Learned estimates of DFT results for possibly hypothetical materials (not first-principles results).

ML-r2SCAN+rVV10 with HSE06 band edges gives the Cu(111)/single-layer MoS2 contact (remark: this method failed a lab check) an electron barrier of 0.50 eV.
ML-r2SCAN+rVV10 with HSE06 band edges gives the Ta2Se/single-layer PbI2 contact (remark: this method failed a lab check) an electron barrier of -0.31 eV.
ML-r2SCAN+rVV10 with HSE06 band edges predicts that the TiTe2/single-layer GeSe contact (remark: this method failed a lab check) has an electron barrier of 1.62 eV.
ML-r2SCAN+rVV10 with HSE06 band edges gives the ZrSiS/single-layer PtTe2 contact (remark: this method failed a lab check) an electron barrier of 0.85 eV.
ML-r2SCAN+rVV10 with HSE06 band edges gives the NiAl(110)/single-layer GaTe contact (remark: this method failed a lab check) an electron barrier of 0.57 eV.
ML-r2SCAN+rVV10 with HSE06 band edges predicts that the IrO2(110)/single-layer MoSi2N4 contact (remark: this method failed a lab check) has an electron barrier of 1.63 eV.
ML-r2SCAN+rVV10 with HSE06 band edges predicts that the Cu(110)/single-layer ZrNCl contact (remark: this method failed a lab check) has an electron barrier of 0.05 eV.
ML-r2SCAN+rVV10 with HSE06 band edges predicts that the VN(100)/single-layer PdS2 contact (remark: this method failed a lab check) has an electron barrier of 0.43 eV.
ML-r2SCAN+rVV10 with HSE06 band edges gives monolayer MoSe2 on Y(10-10) (remark: this method failed a lab check) an electron barrier of 0.83 eV.
ML-r2SCAN+rVV10 with HSE06 band edges predicts that monolayer MoSSe (Se side down) on TiSe2 (remark: this method failed a lab check) has an electron barrier of 1.67 eV.
ML-r2SCAN+rVV10 with HSE06 band edges predicts that the IrTe2/single-layer HfS2 contact (remark: this method failed a lab check) has an electron barrier of 0.31 eV.
ML-r2SCAN+rVV10 with HSE06 band edges gives the Nb2CS2/single-layer MoSe2 contact (remark: this method failed a lab check) an electron barrier of 1.64 eV.